orthorhombic Cu<sub>2</sub>BaSb<sub>5</sub> [Immm] was studied in ML-DFT (r2SCAN), where its predicted E<sub>gap</sub> equals 0.0 eV.